crystal & space group & functional & remark & predicted bandgap [eV] \\
\hline
NaSrN & Pnma, #62 & ML-G0W0 with spin-orbit coupling & - & 1.7 \\
K$_{2}$AgBr$_{4}$ & P4/mmm, #123 & ML-HSE & - & 1.1 \\
Li$_{3}$B$_{3}$Te$_{2}$O$_{12}$ & P222$_{1}$, #17 & ML-HSE & - & 4.8 \\
Mg4Se3S & P-1 & ML-HSE & - & 3.2 \\
Ba$_{4}$CrMo$_{7}$O$_{24}$ & P2$_{1}$2$_{1}$2$_{1}$, #19 & ML-HSE & - & 1.9 \\
AlB3O6 & P63/m & ML-GW (G₀W₀@r2SCAN) & - & 9.7 \\
MgTiN$_{2}$ & I$\bar{4}$2d, #122 & ML-evGW0 & - & 3.8 \\
Ba6ZnCd2H18O18 & P-1 & ML-HSE & - & 5.0 \\
RaCu$_{2}$ThS$_{4}$ & Cm, #8 & ML-G0W0 with spin-orbit coupling & - & 2.1 \\
Na$_{2}$MoO$_{2}$F$_{4}$·H$_{2}$O & P2$_{1}$2$_{1}$2$_{1}$, #19 & ML-HSE & - & 5.4 \\
Ba2PrSbO6 & Fm-3m & ML-HSE & 4f levels left out & 5.7 \\
FrKAl$_{2}$Bi$_{2}$ & P2$_{1}$, #4 & ML-HSE & - & 0.6 \\
Ni$_{6}$GaTe$_{2}$ & Cmmm, #65 & ML-HSE & - & 0.0 \\
Pb19S32 & R3m & ML-HSE & - & 0.5 \\
Al(O$_{2}$)F$_{4}$ & P$\bar{1}$, #2 & ML-HSE & - & 2.4 \\
K$_{2}$TlMnBr$_{6}$ & P$\bar{1}$, #2 & ML-HSE & - & 0.4 \\
Li$_{4}$As$_{2}$C$_{2}$Te & C2/m, #12 & ML-HSE & - & 0.5 \\
Ce$_{2}$O$_{2}$Se & P$\bar{3}$m1, #164 & ML-HSE & - & 2.4 \\
B$_{3}$SbO$_{3}$ & C2/m, #12 & ML-HSE & - & 1.2 \\
Al$_{2}$GaSbN$_{4}$ & P$\bar{3}$m1, #164 & ML-HSE & - & 0.5 \\
Ag3PuF8 & C2/m & ML-HSE & - & 0.1 \\
H$_{13}$C$_{15}$S$_{4}$N$_{3}$ & P1, #1 & ML-GW (G₀W₀@r2SCAN) & - & 3.5 \\
MgBeSi$_{2}$As$_{4}$ & I$\bar{4}$, #82 & ML-HSE & - & 1.7 \\
La$_{7}$Cu$_{6}$RhO$_{21}$ & I4mm, #107 & ML-HSE & - & 0.1 \\
Cu$_{2}$HfTiN$_{4}$ & Pmn2$_{1}$, #31 & ML-HSE & - & 0.0 \\
RbPtCrO$_{6}$ & P312, #149 & ML-HSE & - & 0.8 \\
Y$_{30}$Co$_{2}$P$_{15}$Se$_{13}$ & P$\bar{1}$, #2 & ML-HSE & - & 0.0 \\
Cs$_{2}$Pb$_{2}$O$_{3}$ & P1, #1 & ML-DD-RSH-CAM with spin-orbit coupling & - & 3.3 \\
Gd$_{3}$MnGaS$_{7}$ & P6$_{3}$, #173 & ML-QSGW & - & 3.6 \\
Ca$_{3}$ZnAlCO$_{2}$N & R3m, #160 & ML-HSE & - & 2.0 \\
NaSr$_{3}$Ta$_{2}$AsO$_{11}$ & R$\bar{3}$c, #167 & ML-HSE & - & 4.7 \\
Pb₁₄ZrTcS₃₂ & P1 & ML-HSE & - & 1.1 \\